Within ML-r2SCAN, EuPdSr (P6₃/mmc) is found to have a predicted band gap of 0.00 eV.
Sc₂C(101̄0)/PdSe₂(001) was studied in ML-r2SCAN+rVV10 with HSE06 band edges (remark: this method failed a lab check), where its electron barrier equals 0.31 eV.
A (112̄0)-oriented surface of HgIn₄As₄Se (R3m) (from the bulk band edges) was studied in ML-HSE06, where its ionization potential equals 5.31 eV.
Zr(OH)Cl (C2/m) was studied in ML-HSE06, where its electronic permittivity equals 4.23.
Sr₂MgAu₂ (P4/mbm) was studied in ML-r2SCAN, where its shear modulus equals 18.1 GPa.
Within ML-HSE06 + spin-orbit coupling, the Zn₀.₉₃₇₅Cd₀.₀₆₂₅Te–Hg₀.₃₇₅Cd₀.₆₂₅S₀.₃₇₅Se₀.₆₂₅ heterointerface (substrate: ZnTe(001)) (remark: this method failed a lab check) is found to have an electron barrier from the first layer into the second of -1.58 eV.
Within ML-r2SCAN, a (303̄1)-oriented surface of GdV₆Sn₆ (P6/mmm) is found to have a work function of 4.20 eV.
Within ML-r2SCAN+U+rVV10, Mn₂Ti₃O₈ (C2/m) is found to have a predicted band gap of 2.04 eV.